Surrogate-model predictions

hexagonal La2O3, diffusing Lu interstitials carrying total charge +3 | surrogate r2SCAN | rate-limiting migration barrier: 1.59 eV
Cu2O (Pn-3m), As(i), q = +3, cuprite | ML-predicted r2SCAN | migration barrier: 0.82 eV